Estimates for ideal, clean interfaces

Calculations on P-3m1 Co2AlSi2(0001) on P63/mmc CrSb(10-10) with ML-r²SCAN+rVV10 yield a work of interfacial separation of 1.84 J/m².

Calculations on P63/mmc Zn(0001) on Fm-3m CoSi2(111) with ML-r²SCAN+rVV10 yield a work of interfacial separation of 1.81 J/m².

Calculations on cubic CeO2 (110) covered by bcc K (110) with ML-r²SCAN+rVV10 (remark: this method failed a lab check: work of separation) yield a work of interfacial separation of 0.96 J/m².

Calculations on Cmc21 BaZnF4(010) on I-42d MgGeAs2(110) with ML-r²SCAN+rVV10 yield a work of interfacial separation of 0.67 J/m².

With ML-r²SCAN+rVV10, we obtain for trigonal Ti2O (0001) covered by cubic Laves phase PrPt2 (110) a work of interfacial separation of 4.09 J/m².

Calculations on Pnnm CuSe2(010) on Im-3m W(110) with ML-r²SCAN+rVV10 yield a work of interfacial separation of 3.24 J/m².

With ML-r²SCAN+rVV10, we obtain for rhombohedral Bi2Se3 (0001) covered by cubic RuAl (110) (remark: this method failed a lab check: work of separation) a work of interfacial separation of 1.22 J/m².

With ML-r²SCAN+rVV10, we obtain for cubic Li2Se (111) covered by orthorhombic Cu2GeTe3 (010) (remark: this method failed a lab check: work of separation) a work of interfacial separation of 0.28 J/m².

With ML-r²SCAN+rVV10, we obtain for hexagonal TiB2 (10-11) covered by tetragonal Zr3Te (110) a work of interfacial separation of 4.16 J/m².

Calculations on L10 MnPt (001) covered by cubic Fe (110) with ML-r²SCAN+rVV10 yield a work of interfacial separation of 4.4 J/m².

Calculations on P63/mmc Lu(0001) on Fm-3m NdTe(100) with ML-r²SCAN+rVV10 yield a work of interfacial separation of 1.62 J/m².

With ML-r²SCAN+rVV10, we obtain for cubic C (111) covered by tetragonal MoSi2 (110) (remark: this method failed a lab check: work of separation) a work of interfacial separation of 5.59 J/m².

Calculations on cubic KCl (100) covered by α-Cr2O3 (10-11) with ML-r²SCAN+rVV10 yield a work of interfacial separation of 0.51 J/m².

Calculations on Pb(111) on YB6(111) (calcium hexaboride structure) with ML-r²SCAN+rVV10 (remark: this method has passed no lab check, and failed one on pairs that react) yield a work of separation (WoS) of 0.73 J/m².

Calculations on Pm-3m TiRe(110) on Pm-3m BaMoO3(100) with ML-r²SCAN+rVV10 yield a work of interfacial separation of 3.36 J/m².

Calculations on bcc Mo (111) covered by tetragonal Cr5B3 (001) with ML-r²SCAN+rVV10 yield a work of interfacial separation of 5.39 J/m².

With ML-r²SCAN+rVV10, we obtain for P21/m Ir4Si5(100) on Fm-3m Co(111) a work of interfacial separation of 3.24 J/m².

With ML-r²SCAN+rVV10, we obtain for Pnnm CuSe2(101) on Fm-3m Au(110) a work of interfacial separation of 1.35 J/m².

Calculations on I4/mmm TiH2(101) on Cmcm KCuO2(110) with ML-r²SCAN+rVV10 (remark: this method failed a lab check: work of separation) yield a work of interfacial separation of 1.79 J/m².

With ML-r²SCAN+rVV10, we obtain for Fm-3m Cu(100) on I-42d ZnSnAs2(100) (remark: this method failed a lab check: work of separation) a work of interfacial separation of 1.92 J/m².

Calculations on orthorhombic Ru5Si3 (100) covered by 413 MAX phase AlTi4N3 (0001) with ML-r²SCAN+rVV10 yield a work of interfacial separation of 5.37 J/m².

Calculations on P63/mmc AlTi4N3(0001) on P4/nmm BiOF(001) with ML-r²SCAN+rVV10 (remark: this method failed a lab check: work of separation) yield a work of interfacial separation of 2.42 J/m².

With ML-r²SCAN+rVV10, we obtain for tetragonal BaZrN2 (001) covered by trigonal TiS2 (0001) a work of interfacial separation of 0.98 J/m².

Calculations on cubic In2O3 (110) covered by A15 Nb3Au (110) with ML-r²SCAN+rVV10 (remark: this method failed a lab check: work of separation) yield a work of interfacial separation of 3.78 J/m².